Values estimated by a neural network for materials that may not exist (not simulated directly)

With ML-rev-vdW-DF2, we obtain for HfCoZnAl in F-43m a predicted band gap of 0.00 eV.